Estimated by a model fitted to DFT

ML-r2SCAN+rVV10 run on TaSi2 (0001) grown on Zr (10-10) finished: work of separation = 4.1 J/m²